According to ML-r²SCAN+U, MnCr2F8 (C2/m, #12) (temp. 300 K) has a lattice part of the thermal conductivity along c of 4.7 W/(m·K).